Crystal; Symmetry; Method; Remark; Result
BaAu2O4(100) [I4_1/a] with a LaRu2(110) [Fd-3m] overlayer; -; ML-r²SCAN+rVV10 with HSE06 band edges; this method failed a lab check; n-type Schottky barrier height 0.9 eV
AgCoCr2O8; C2/m; ML-r²SCAN+U; -; valence-band hole effective mass 3 m_0
TiHfGaN; P-3m1; ML-r²SCAN; -; shear modulus 115 GPa
monolayer GaTe on NiAl(110); -; ML-r²SCAN+rVV10 with HSE06 band edges; this method failed a lab check; n-type Schottky barrier height 0.6 eV